Estimated by a model fitted to DFT

Crystal  Symmetry  Case  Method  Result
monoclinic HfO$_{2}$  P2$_{1}$/c  K–vacancy complex (KHf–VHf)  ML-estimated HSE06  pairing energy for K$_{Hf}$[3-] + V$_{Hf}$[0] -> (K$_{Hf}$-V$_{Hf}$)[3-] (positive means attraction) 2.06 eV
4H-SiC  P63mc  Se on Si's site next to Sn on Si's site  surrogate HSE06  pairing energy for Se$_{Si}$[0] + Sn$_{Si}$[0] -> (Se$_{Si}$-Sn$_{Si}$)[0] (positive means attraction) 0.08 eV
sapphire (Al$_{2}$O$_{3}$)  -  Si–Ta complex (SiO–TaAl)  ML-estimated HSE06  pairing energy for Si$_{O}$[-] + Ta$_{Al}$[2+] -> (Si$_{O}$-Ta$_{Al}$)[+] (positive means attraction) 2.47 eV